# Properties predicted by machine learning for known or invented materials (not calculations)

[ML-r2SCAN] TiZrS₄ in I4₁md, no. 109: hole polaron binding = 49 meV
[ML-r2SCAN] Sr2CdHfS5 in Cmc21: hole polaron binding = 79 meV
[ML-r²SCAN+rVV10 and r²SCAN] CdBiCsTe₃ in Cmcm, no. 63: hole polaron binding = 23.5 meV
[ML-r2SCAN] LiTcO4 in I41/a: hole polaron binding = 301 meV
[ML-r2SCAN] CaLa2Te4 in R-3m: hole polaron binding = 32 meV
[ML-r2SCAN] Sr₃MnC₃N₃ in P6₃/m, no. 176: hole polaron binding = 161 meV
[ML-r2SCAN] Rh₄FeLiO₈ in P2₁, no. 4: hole polaron binding = 61 meV
[ML-r2SCAN] Er₂GeO₄Se in Cm, no. 8: hole polaron binding = 168 meV
[ML-r2SCAN] Sr₃P₂H₆C₄N₂ in C2/m, no. 12: hole polaron binding = 114 meV
[ML-r²SCAN+rVV10 and r²SCAN] Zn₂HgS₃ in Cc, no. 9: hole polaron binding = 39 meV
[ML-r²SCAN+rVV10 and r²SCAN] AlCdCuTe₃ in I4̄2d, no. 122: hole polaron binding = 10.9 meV
[ML-r2SCAN] TcCs₇N₁₂O₁₃ in I4₁/a, no. 88: hole polaron binding = 250 meV
[ML-r2SCAN] BeZnS₂ in Pna2₁, no. 33: hole polaron binding = 57 meV
[ML-r²SCAN+rVV10 and r²SCAN] Sn₈Ge₁₂Te₅S₁₅ in P2₁/c, no. 14: hole polaron binding = 17.2 meV
[ML-r2SCAN] SnGa₄Se₇ in Pc, no. 7: hole polaron binding = 44 meV
[ML-r2SCAN] LaPSe in P2₁3, no. 198: hole polaron binding = 26.3 meV